Calculated results with some random noise added

| formula | space group | case | method | remark | result |
|---|---|---|---|---|---|
| wurtzite GaN | - | C on Ga's site next to Li on Ga's site | approximate HSE06 | - | binding energy (positive if they attract) (C_Ga(+1) + Li_Ga(0) → C_Ga–Li_Ga(+1)) 1.84 eV |
| HfZrO4 | Pc | nearest-neighbour configuration of the Y-on-Hf substitution and Al at a site normally held by Zr, an ordered alloy | approximate HSE06 | - | binding energy (Fermi level at mid-gap) 0.12 eV |
| rock-salt MgO | - | complex of Li at a Mg site and Ti at a Mg site | approximate HSE06 | - | binding energy of the neutral pair 5 eV |
| cubic Sc2O3 | Ia-3 | Al on Sc's site next to a vacancy of O | approximate HSE06 | - | pair binding energy at total charge +1 0.55 eV |
| 4H-SiC | - | nearest-neighbour configuration of N at a site normally held by C and the O-on-C substitution | approximate HSE06 | - | E_B (neutral) 0.31 eV |
| monoclinic ZrO2 | P21/c | C on O's site next to Hf on Zr's site | approximate HSE06 | - | energy lowering upon pairing, C_O(+3) + Hf_Zr(0) → C_O–Hf_Zr(+3) -0.21 eV |
| diamond cubic Si | Fd-3m | Au_Si-Si_i pair | approximate HSE06 | - | binding energy when E_F lies at the conduction band's bottom 2.89 eV |
| zinc-blende AlAs | F-43m | nearest-neighbor pair of C at an As site and a Be atom occupying an Al site | approximate HSE06 | - | energy lowering upon pairing, Be_Al(-1) + C_As(-1) → Be_Al–C_As(-2) -1.17 eV |
| zinc-blende GaAs | - | nearest-neighbor pair of Te at an As site and N at an As site | approximate HSE06 | - | charge-neutral pair binding energy 0.41 eV |
| anatase TiO2 | - | fluorine replacing an oxygen atom next to a V_Ti vacancy | approximate HSE06 | - | binding energy of the pair in charge state -3 0.87 eV |
| germanium | - | one S atom in place of a host Ge atom adjacent to O at an interstitial site | approximate HSE06 | - | equilibrium binding energy at the conduction band's bottom 0.42 eV |
| zinc-blende SiGe | F-43m | complex of Sn replacing a Ge atom and a vacancy on the Ge site, an ordered alloy | approximate HSE06 | Sn_Ge–v_Ge(-2) can rearrange into a lower defect; Sn_Ge(0) can rearrange into a lower defect; v_Ge(-2) can rearrange into a lower defect | association energy for Sn_Ge(0) + v_Ge(-2) → Sn_Ge–v_Ge(-2) 0.48 eV |
| bulk 2H-MoS2 | - | nearest-neighbour pair of Cl at a site normally held by S and the H_i defect | approximate HSE06 | - | complex binding energy with E_F at mid-gap 0.29 eV |
| β-Ga2O3 | - | In on Ga's site next to S on O's site | approximate HSE06 | - | neutral-state association energy -0.32 eV |
| α-Al2O3 | R-3c | V_O vacancy beside a Ca atom occupying an Al site | approximate HSE06 | - | binding energy at E_F = the valence band's top 0.74 eV |
| crystalline InGaZnO4, with Ga and Zn ordered in rows | - | nearest-neighbor pair of W on the In site and a Mg atom occupying a Zn site | approximate HSE06 | Mg_Zn–W_In(+3) may not be converged; W_In(+3) may not be converged | binding energy when E_F lies at mid-gap 0.15 eV |
| HfO2 | Pca21 | Zr on Hf's site next to interstitial O | approximate HSE06 | - | pair binding energy for a Fermi level at the conduction band's bottom -0.4 eV |
| CaF2 | Fm-3m | nearest-neighbour configuration of the F_i defect and substitutional Y on the Ca site | approximate HSE06 | - | complex binding energy, Y_Ca(+1) + F_i(0) → Y_Ca–F_i(+1) 0.04 eV |
| bixbyite In2O3 | Ia-3 | C substituting for O and Mg on the In sublattice on neighbouring sites | approximate HSE06 | C_O–Mg_In(+5) may not be converged; C_O(+6) may not be converged | binding energy (positive if they attract) (C_O(+6) + Mg_In(-1) → C_O–Mg_In(+5)) 3.68 eV |
| rutile SnO2 | P42/mnm | single Ga atom replacing Sn directly beside Al at a site normally held by Sn | approximate HSE06 | the host may rearrange around Al_Sn–Ga_Sn(+1); a lower state of Al_Sn–Ga_Sn(+1) may be missing | complex binding energy, Al_Sn(0) + Ga_Sn(+1) → Al_Sn–Ga_Sn(+1) 1.33 eV |
| wurtzite ZnO | - | one Li atom in place of a host Zn atom directly beside the O vacancy | approximate HSE06 | Li_Zn probably holds its hole too weakly here | binding energy (positive if they attract) (Li_Zn(-1) + v_O(+2) → Li_Zn–v_O(+1)) 1.26 eV |
| bixbyite Y2O3 | - | substitutional N on the O sublattice next to an Y vacancy | approximate HSE06 | - | binding energy (positive if they attract) (N_O(0) + v_Y(-3) → N_O–v_Y(-3)) 0.07 eV |
| Si2N2O | Cmc21 | phosphorus on the silicon site paired with phosphorus replacing a silicon atom | approximate HSE06 | - | energy gain upon P_Si(-1) + P_Si(+1) → P_Si–P_Si(0) 2.07 eV |
| β-Si3N4 | - | Al_Si-V_N complex | approximate HSE06 | - | neutral binding energy 3.28 eV |